Estimates from a network trained on simulations for known or invented materials (not first-principles results)

Ca2RuO5 (space group P-1, No. 2), F-on-O substitution
functional: ML-r2SCAN with HSE06 band edges
remark: further charges may be stable
(+/0) defect level above the top of the valence band: 1.14 eV